Machine-learning estimates (not first-principles results).

| compound | space group | theory | predicted E_g [eV] |
|---|---|---|---|
| orthorhombic TiSr2K4As4 | Cmc21, No. 36 | ML-DFT-HSE06 | 1.7 |
| triclinic Ag2Cd2CePIO7 | P1, No. 1 | ML-GW (G0W0@r2SCAN) | 2.2 |